Estimates, from a fitted model

For each compound: ML-estimated melting point [kelvins]; ML-estimated Debye θ [kelvin]; ML-estimated formation enthalpy [eV atom⁻¹]; ML-estimated bulk modulus [GPa]; ML-estimated volume per atom [Å³]
CeFe4Mg8: 1037 340 -0.03 63 19.10
Sr3MoO6: 2267 401 -2.85 112 14.56
MnTm2O4: 2162 395 -3.42 148 13.55
BrNO3 (R-3c): 302 184 -0.07 11.9 15.97
Sc3Pb2Se2: 1527 231 -1.19 65 23.5
DyPdSi2: 1696 362 -0.87 123 17.47
NiTa3S6: 1658 303 -1.13 95 17.23
antimony pentafluoride (P63/mmc): 350 222 -2.26 13.2 15.18
cesium tetrachloroaurate: 558 111 -1.09 12.1 31.0
Na2Si4Se9: 833 184 -0.76 21.3 25.9
Gd6Sn7Pb3: 1350 186 -0.69 58 26.8
Eu3Ti2O7: 2010 453 -3.46 152 12.96
Rb2GeTeIBr9: 567 116 -0.94 11.6 35.7
Ag2Br6Si: 538 123 -0.76 17.7 28.9
BaRu3Si6 (Cmcm): 1702 442 -0.51 136 16.35
YW2: 2573 279 0.04 171 19.85